ML estimates for materials that may not exist (not first-principles results)

[ML-r²SCAN] amorphous Zn82In18 oxide (remark: a learned potential made the glass): static k value = 13.0
[ML-r²SCAN] ZrPd5Au6 [Cmmm], neutral Au vacancy, Au-rich: defect formation energy = 0.91 eV